Rough figures, taken from calculations and perturbed at random.

Density functional theory with approximate r²SCAN puts the migration barrier within the (0 0 1) plane for As migration by the interstitial mechanism in BN (P63/mmc, hexagonal, charge +1, unpaired electrons: 2) at 0.06 eV.
For the Se-on-N substitutional defect at the interface of Al0.25Ga0.75N on (0001)-oriented GaN (incorporated dose: 2.85x10^14 at/cm2), we find the approximate r²SCAN impurity segregation energy (interface minus bulk Al0.25Ga0.75N) to be -0.24 eV.
Next is Te on As's site next to a vacancy of Al in zinc-blende AlAs (F-43m), where approximate HSE puts the (0/1-) acceptor level below the conduction band at about 1.8 eV.
In approximate r²SCAN, the migration barrier in all three dimensions associated with Va_Au-mediated Mo_Au diffusion in fcc Au is about 1.16 eV.
The short answer is that the approximate r2SCAN with HSE06 band edges E_F − E_v at the interface for Ta3B4 on GaN(10-10) (remark: this method failed its lab check) is 2.54 eV.
For the (0/1-) acceptor level below the conduction band of N on O's site next to W on Hf's site in HfZrO4 (Pc, an ordered alloy) (remark: a level of N_O–W_Hf may be missing), approximate HSE yields 2.09 eV.
What does approximate PBE0 give for the (3+/2+) triple donor level above the valence band of the C–N complex (C_O–N_O) in monoclinic HfO2 (remark: a level of C_O–N_O may be missing)? about 3.19 eV.
The approximate HSE result for the E_b (> 0 is attractive) for F_O¹⁺ + In_Hf⁰ → (F_O–In_Hf)¹⁺ of F on O's site next to In on Hf's site in monoclinic HfO2 (P21/c) is about 0.42 eV.
Estimated solute-vacancy binding energy (positive = attractive) for Va_Rh-mediated Pd_Rh diffusion in fcc Rh (approximate r²SCAN): 0.1 eV.
Density functional theory with approximate HSE puts the E_b (> 0 is attractive) for neutral defects for the Sn–Zn complex (Sn_In–Zn_In) in bixbyite In2O3 (No. 206) at 2.75 eV.
Our approximate r2SCAN+rVV10 with HSE06 band edges estimate of the E_c − E_F at the interface for Cmcm BaPd(010) on P-3c1 Mg4Nb2O9(0001) (remark: this method failed a lab check: a barrier's change between two metals on one substrate) is 0.19 eV.
For the Al–H complex (Al_Sc–H_i) in C-type Sc2O3, approximate HSE gives the metastable (1+/0) donor level below the conduction band as about 0.38 eV.
Approximate r2SCAN+rVV10 with HSE06 band edges puts the conduction-band edge of TeO2 above that of La2O2Te for P41212 TeO2(100) on I4/mmm La2O2Te(101) at about -1.18 eV.
